Rough figures, taken from calculations and perturbed at random.

The approximate HSE06+SOC functional places the segregation energy with respect to a bulk site for P substituting for Si in atomic layer 1 (site 3, coordinated by 2 Ti, 1 Ge and 2 Si) in sample 1 of an amorphous Ti₀.₆₂(Si,Ge)0.38 contact on Si₀.₅Ge₀.₅ at -1.31 eV.
The predicted segregation energy with respect to a bulk site for wide sample 3 of the Si₀.₅Ge₀.₅/amorphous Ti₀.₅₀(Si,Ge)0.50 interface with P in place of Si at site 3 of layer 5 (surrounded by 1 Ge and 3 Si), using approximate HSE06+SOC, is -0.93 eV.
Here the segregation energy with respect to a bulk site for the C dopant occupying Si site 1 in plane 1 of an amorphous Ti₀.₅₀Si₀.₅₀ contact to Si (1 Ti and 4 Si nearest neighbors, sample 4) is given by approximate HSE06+SOC as -0.51 eV.
According to approximate r2SCAN (VASP, relaxed), the segregation energy with respect to a bulk site for B for Si in plane 1 (site 3, with 4 Ti and 2 Si as neighbours) at a contact of amorphous Ti0.50(Si,Ge)0.50 on Si0.5Ge0.5, sample 6 equals -0.1 eV.
Evaluating the segregation energy with respect to a bulk site for Se for Si in the film (site 1, with 2 Ti and 4 Si as neighbours) at a contact of amorphous Ti0.50Si0.50 on Si, wide sample 2 with approximate HSE06+SOC gives -1.9 eV.
For As for Ge in plane 3 (site 1, with 4 Ge as neighbours) at a contact of amorphous Ti0.50Ge0.50 on Ge, sample 2, approximate HSE06+SOC gives the segregation energy with respect to a bulk site as about -0.45 eV.
If approximate r2SCAN (Ansatz, unrelaxed) is used for the Se-doped a-Ti₀.₅₀Si₀.₅₀ contact on Si (sample 18, dopant on Si site 1 in the film, next to 4 Si), the resulting segregation energy with respect to a bulk site is about -0.9 eV.
For P for Si in the film (site 9, with 6 Ti and 3 Si as neighbours) at a contact of amorphous Ti0.50Si0.50 on Si, sample 1, the segregation energy with respect to a bulk site at the approximate r2SCAN (VASP, relaxed, k points: 4) level of theory is about -0.9 eV.
Approximate HSE06+SOC puts the segregation energy with respect to a bulk site for the indium impurity occupying germanium site 3 in plane 5, surrounded by 2 Ge and 2 Si, at an amorphous Ti₀.₅₀(Si,Ge)0.50 contact on Si₀.₅Ge₀.₅ (sample 10) at about -0.72 eV.
The short answer is that the approximate HSE06+SOC segregation energy with respect to a bulk site for substitutional Se on Ge site 2 (2 Ni and 3 Ge neighbors) in the film of the amorphous Ni₀.₅₀Ge₀.₅₀/Ge contact (sample 3) is about -1.83 eV.
Next is Sn for Si in plane 4 (site 1, with 4 Si as neighbours) at a contact of amorphous Mo0.33Si0.67 on Si, sample 3, where approximate HSE06 (VASP, unrelaxed, k points: 2, spin orbit: False) puts the segregation energy with respect to a bulk site at 0.4 eV.
Entry for wide model 5 of the a-Ti₀.₅₀Si₀.₅₀/Si interface with P_Si in plane 4 (site 7, 4 Si in the first shell): approximate HSE06+SOC segregation energy with respect to a bulk site = -0.65 eV.
In the approximate r2SCAN (Ansatz, unrelaxed, cells: 2, k points: 3) description of sample 4 of Si₀.₅Ge₀.₅ contacted by amorphous Ni₀.₅₀(Si,Ge)0.50 with the Si atom at site 1 of plane 2 (adjacent to 3 Ge and 1 Si) replaced by P, the segregation energy with respect to a bulk site is -1.0 eV.
Note on the S-doped a-Ti₀.₅₀Si₀.₅₀/Si contact (wide sample 4, dopant on Si site 8 in the film, next to 4 Ti + 5 Si): segregation energy with respect to a bulk site with approximate HSE06+SOC is about -2.66 eV.
The entry for wide model 3 of the a-Ti₀.₅₀Si₀.₅₀/Si interface with Al_Si in plane 4 (site 3, 4 Si in the first shell) records the approximate r2SCAN (Ansatz, unrelaxed) segregation energy with respect to a bulk site as -0.80 eV.
